Estimates, from a fitted model

Columns: ML-estimated thermal conductivity [W/(m K)]; ML-estimated formation enthalpy [eV atom⁻¹]
BaO2P4 (Pnma) | 2.6 -1.39
MgSnAs2 | 5.6 -0.37
GaTe5 | 2.6 -0.17
CdGa4As4Se | 5.6 -0.46
LiY0.83Lu0.17F4 | 4.6 -4.06
MoN0.817As0.043 | 17 -0.44
ZnSnAs0.41P1.59 | 3.7 -0.29
AuP2 | 2.7 -0.13